Estimates, from a fitted model

# ML-estimated room-temperature thermal conductivity [W m⁻¹ K⁻¹]; ML-estimated enthalpy of formation from the elements [eV/atom]; ML-estimated elastic modulus E [gigapascals]
CdCuSb is 31.0, -0.07, 69
Eu2Nb3Fe3I2O14 is 2.29, -2.48, 102
NaGa2AgSe4 (I-42d) is 0.85, -0.75, 35.8
Cu2GeSe4 is 2.77, -0.27, 46.1
K9BiTe6 (I4/mcm) is 0.66, -1.03, 20.3
Li<sub>2</sub>Mg<sub>0.6</sub>Zn<sub>0.4</sub>F<sub>4</sub> is 2.81, -3.29, 89
Nb<sub>6</sub>PbS<sub>8</sub> is 2.15, -1.16, 129
Mn<sub>0.97</sub>Fe<sub>0.02</sub>Mg<sub>0.0047</sub>Ba<sub>0.0003</sub>CO<sub>3</sub> is 4.52, -1.84, 115
KY<sub>0.3</sub>La<sub>0.7</sub>F<sub>4</sub> (I4<sub>1</sub>/a) is 2.79, -4.01, 65
AgBeBi is 15.5, 0.14, 66
Ca<sub>0.75</sub>Sr<sub>0.25</sub>O is 8.2, -3.23, 174
Cd<sub>0.14</sub>Zn<sub>0.86</sub>Te is 3.75, -0.58, 57
BiO<sub>6</sub>TaZn<sub>2</sub> is 1.55, -2.08, 133
SrH4SeO6 is 1.07, -1.47, 39.7
BiRbTe<sub>2</sub> (Fm-3m) is 0.65, -0.61, 38.5
Zr<sub>1.12</sub>Ir<sub>0.98</sub>Bi<sub>0.855</sub>Sb<sub>0.045</sub> is 4.54, -0.82, 159